formula; theory; valence band offset (AlN relative to LaAlO3) [eV]
AlN (11-20)/cubic LaAlO3 (100) heterostructure, coincidence cell 2; ML-r²SCAN+rVV10 with HSE06 band edges; 1.5